Estimated by a model fitted to DFT

With ML-predicted r²SCAN+rVV10, we obtain for α-Pa(110) grown on cubic TiIr3(100) a work of separation of 6.28 J/m². Calculations on hexagonal Hf5Ge3(0001) grown on rhombohedral KNdTe2(0001) with ML-predicted r²SCAN+rVV10 (remark: this method failed a lab check: work of separation) yield a work of separation of 0.69 J/m². Calculations on cubic DyH2(111) grown on B2 ErMg(100) with ML-predicted r²SCAN+rVV10 yield a work of separation of 1.6 J/m². With ML-predicted r²SCAN+rVV10, we obtain for 4H SiC(10-10) on R-3 CaSnF6(01-12) a work of separation of 2.66 J/m². With ML-predicted r²SCAN+rVV10, we obtain for C15 YNi2(111) grown on CsCl-type YbPd(111) a work of separation of 3.37 J/m². Calculations on Fm-3m Ni(111) on P4/nmm PrOBr(001) with ML-predicted r²SCAN+rVV10 (remark: this method failed a lab check: work of separation) yield a work of separation of 0.53 J/m². With ML-predicted r²SCAN+rVV10, we obtain for cubic MgAu(110) grown on cubic FeSi(100) (remark: this method failed a lab check: work of separation) a work of separation of 2.46 J/m². Calculations on post-perovskite CaPtO3(110) grown on cubic Rb2TeCl6(110) with ML-predicted r²SCAN+rVV10 yield a work of separation of 0.98 J/m².